Surrogate-model predictions

crystal; case; method; binding energy (B(Ga)^{0} + Cu(i)^{-} ⇌ (B(Ga)–Cu(i))^{-}, > 0 is attractive) [eV]
α-gallium nitride; Cu(i)-B(Ga) associate; surrogate HSE06; 1.18